Machine-learning estimates, not calculations

Within ML-predicted r2SCAN+rVV10, the RuAl(110)/Ti-terminated Ti2GaC(0001) (211 MAX structure) interface (remark: this method has passed no lab check, and failed one on pairs that react) is found to have an ideal work of separation of 5 J/m^2.

NbRu(111) on Hf5Si3(10-10) was studied in ML-predicted r2SCAN+rVV10, where its ideal work of separation equals 4.68 J/m^2.

Within ML-predicted r2SCAN+rVV10, NbTe2(10-1) on Hf2N2S(01-11) (remark: this method failed a lab check: work of separation) is found to have an ideal work of separation of 0.77 J/m^2.

Within ML-predicted r2SCAN+rVV10, ThSe(100) on CuAl2(110) is found to have an ideal work of separation of 1.82 J/m^2.

SrN6(001) on Ba2In2O5(100) was studied in ML-predicted r2SCAN+rVV10, where its ideal work of separation equals 1.08 J/m^2.

Within ML-predicted r2SCAN+rVV10, the Cu(001)/CaF2(110) (fluorite structure) interface (remark: this method failed a lab check: a work of adhesion's change between two substrates) is found to have an ideal work of separation of 0.53 J/m^2.

MnAl(201) on MgTiO3(01-12) was studied in ML-predicted r2SCAN+rVV10 (remark: this method failed a lab check: work of separation), where its ideal work of separation equals 1.37 J/m^2.

Pm-3m ScAl3(100) on Pnnm OsP2(101) was studied in ML-predicted r2SCAN+rVV10 (remark: this method failed a lab check: work of separation), where its ideal work of separation equals 3.33 J/m^2.

Ba2TiSi2O8(100) on tetragonal GeO2(100) was studied in ML-predicted r2SCAN+rVV10, where its ideal work of separation equals 0.9 J/m^2.

P-3m1 Ta2C(0001) on Fd-3m YIr2(111) was studied in ML-predicted r2SCAN+rVV10, where its ideal work of separation equals 4.6 J/m^2.

P63/mmc Ru(0001) on P63/mmc K3As(10-11) was studied in ML-predicted r2SCAN+rVV10 (remark: this method failed a lab check: work of separation), where its ideal work of separation equals 1.45 J/m^2.

Within ML-predicted r2SCAN+rVV10, NdBO3(011) on MnF2(101) is found to have an ideal work of separation of 1.02 J/m^2.

PbCl2(100) on PbClF(001) was studied in ML-predicted r2SCAN+rVV10, where its ideal work of separation equals 0.36 J/m^2.

P63/mcm Sc5Si3(0001) on P63/mmc Be(0001) was studied in ML-predicted r2SCAN+rVV10, where its ideal work of separation equals 2.44 J/m^2.

Co2MnGa(100) on CrB4(101) was studied in ML-predicted r2SCAN+rVV10, where its ideal work of separation equals 4.68 J/m^2.

Within ML-predicted r2SCAN+rVV10, the Sb(0001)/IrSi(011) (MnP structure) interface (remark: this method has passed no lab check, and failed one on pairs that react) is found to have an ideal work of separation of 0.97 J/m^2.

HoN(100) on Zr3GeO8(001) was studied in ML-predicted r2SCAN+rVV10, where its ideal work of separation equals 1.81 J/m^2.

Cu(111) on Nb5Se4(110) was studied in ML-predicted r2SCAN+rVV10, where its ideal work of separation equals 1.71 J/m^2.

Within ML-predicted r2SCAN+rVV10, Hf3AlN(010) on Sn(110) is found to have an ideal work of separation of 2.94 J/m^2.

Within ML-predicted r2SCAN+rVV10, TiSi(110) on ZrGe(001) is found to have an ideal work of separation of 2.57 J/m^2.

VNi3(101) on MnPd(101) was studied in ML-predicted r2SCAN+rVV10, where its ideal work of separation equals 4.33 J/m^2.

Within ML-predicted r2SCAN+rVV10, ThN(100) on AuSn(0001) is found to have an ideal work of separation of 2.29 J/m^2.

Within ML-predicted r2SCAN+rVV10, Nb5B6(010) on TiGa3(112) is found to have an ideal work of separation of 3.79 J/m^2.

Within ML-predicted r2SCAN+rVV10, Zr5Te4(110) on MgIn2S4(100) (remark: this method failed a lab check: work of separation) is found to have an ideal work of separation of 0.85 J/m^2.

Within ML-predicted r2SCAN+rVV10, Fm-3m TbAs(100) on P-62m CaP(10-10) (remark: this method failed a lab check: work of separation) is found to have an ideal work of separation of 1.11 J/m^2.

P6/mmm TaB2(10-11) on Fm-3m Na2Te(111) was studied in ML-predicted r2SCAN+rVV10 (remark: this method failed a lab check: work of separation), where its ideal work of separation equals 0.67 J/m^2.

InGaSb2(100) [zincblende (110)] on Ag2MoO4(110) was studied in ML-predicted r2SCAN+rVV10, where its ideal work of separation equals 0.93 J/m^2.

Within ML-predicted r2SCAN+rVV10, YAg(111) on c-BN(111)B (remark: this method failed a lab check: work of separation) is found to have an ideal work of separation of 3.59 J/m^2.

Co2B(101) on Dy(0001) was studied in ML-predicted r2SCAN+rVV10, where its ideal work of separation equals 3.93 J/m^2.

TbHg(110) on YZn(110) was studied in ML-predicted r2SCAN+rVV10, where its ideal work of separation equals 2.46 J/m^2.

TiSi(001) on PdS(101) was studied in ML-predicted r2SCAN+rVV10 (remark: this method failed a lab check: work of separation), where its ideal work of separation equals 2.18 J/m^2.

Within ML-predicted r2SCAN+rVV10, HgIn(01-12) on trigonal SiO2(10-10) (remark: this method failed a lab check: work of separation) is found to have an ideal work of separation of 1.61 J/m^2.